Output of a DFT surrogate for real and hypothetical materials.

tetragonal HfAg3PdAuF12 (P42nm, no. 102)
functional: ML-DFT-r2SCAN
remark: without LO-TO splitting
maximum zone-center phonon frequency (no LO-TO splitting): 578 1/cm

HfFeIrAl (F-43m)
functional: ML-DFT-r2SCAN
remark: without LO-TO splitting
maximum zone-center phonon frequency (no LO-TO splitting): 294 1/cm

monoclinic Na3In2GaSe6 (C2, no. 5)
functional: ML-r²SCAN+rVV10
remark: without LO-TO splitting
maximum zone-center phonon frequency (no LO-TO splitting): 257 1/cm

Ba4CaZr2MoO12 (R3m)
functional: ML-r²SCAN+U
remark: without LO-TO splitting
maximum zone-center phonon frequency (no LO-TO splitting): 823 1/cm

orthorhombic Ti2MoRu2SeO11 (C2221, no. 20)
functional: ML-r²SCAN+U
remark: without LO-TO splitting
maximum zone-center phonon frequency (no LO-TO splitting): 857 1/cm

rhombohedral SeTe (R-3m, no. 166)
functional: ML-r²SCAN+rVV10
remark: without LO-TO splitting
maximum zone-center phonon frequency (no LO-TO splitting): 192 1/cm

triclinic Hf2Mo3W4Se18 (P-1, no. 2)
functional: ML-r²SCAN+rVV10
remark: without LO-TO splitting
maximum zone-center phonon frequency (no LO-TO splitting): 325 1/cm

monoclinic Ag3InHfO5 (Cc, no. 9)
functional: ML-DFT-r2SCAN
remark: without LO-TO splitting
maximum zone-center phonon frequency (no LO-TO splitting): 681 1/cm